1. triclinic P5N5Br10 (110) surface (space group #2): ML-r2SCAN+rVV10 γ_surf 0.13 J m⁻²
2. NbPO5 (space group P6/mmm), (0001) surface: ML-DFT (r2SCAN) γ_surf 0.75 J m⁻²
3. rhombohedral Zr2BCl2 (01-18) surface (space group #166): ML-r2SCAN+rVV10 γ_surf 0.55 J m⁻²
4. ZrRh (space group Cmcm), (130) surface: ML-DFT (r2SCAN) γ_surf 1.82 J m⁻²
5. hexagonal Ca2Cu2I (0001) surface (space group #194): ML-DFT (r2SCAN) γ_surf 0.29 J m⁻²
6. monoclinic Cu2Tl2MgZn3Al2Te10 (150) surface (space group #5): ML-r2SCAN+rVV10 γ_surf 0.41 J m⁻²
7. rhombohedral K3Rb3Na2Sn8O12 (12-32) surface (space group #146): ML-DFT (r2SCAN) γ_surf 0.52 J m⁻²
8. monoclinic P4O7Te (110) surface (space group #14): ML-r2SCAN+rVV10 γ_surf 0.15 J m⁻²
9. monoclinic CrCoGe2 (210) surface (space group #4): ML-DFT (r2SCAN) γ_surf 1.12 J m⁻²
10. orthorhombic Rb5O2F (001) surface (space group #63): ML-DFT (r2SCAN) γ_surf 0.17 J m⁻²
11. monoclinic AuTa7 (11-1) surface (space group #12): ML-DFT (r2SCAN) γ_surf 2.65 J m⁻²
12. monoclinic Zr4N3 (31-1) surface (space group #12): ML-DFT (r2SCAN) γ_surf 1.61 J m⁻²
13. Y3Au4Ge2 (space group C2/m), (10-1) surface: ML-DFT (r2SCAN) γ_surf 1.13 J m⁻²
14. rhombohedral TiMoC2 (01-18) surface (space group #160): ML-DFT (r2SCAN) γ_surf 2.96 J m⁻²
15. trigonal Sr3Zr2Al3Co4 (21-30) surface (space group #157): ML-DFT (r2SCAN) γ_surf 1.00 J m⁻²
16. trigonal GeSe3 (02-21) surface (space group #164): ML-r2SCAN+rVV10 γ_surf 0.18 J m⁻²
17. hexagonal Na2Au3Si4O8 (0001) surface (space group #191): ML-DFT (r2SCAN) γ_surf 0.36 J m⁻²
18. monoclinic Li3LaY2Se6 (10-1) surface (space group #12): ML-DFT (r2SCAN) γ_surf 0.41 J m⁻²
19. monoclinic Cd2In6Sn2Te9S (010) surface (space group #7): ML-r2SCAN+rVV10 γ_surf 0.39 J m⁻²
20. triclinic Fr3Mn3In5As4P4 (010) surface (space group #2): ML-r2SCAN+rVV10 γ_surf 0.52 J m⁻²
21. tetragonal Cs2BeO2 (001) surface (space group #139): ML-DFT (r2SCAN) γ_surf 0.14 J m⁻²
22. monoclinic TiV2Al4 (401) surface (space group #8): ML-DFT (r2SCAN) γ_surf 1.82 J m⁻²
23. tetragonal Hf3Ru2Ir (110) surface (space group #123): ML-DFT (r2SCAN) γ_surf 2.14 J m⁻²
24. monoclinic Ba2CaSnS4 (101) surface (space group #10): ML-r2SCAN+rVV10 γ_surf 0.46 J m⁻²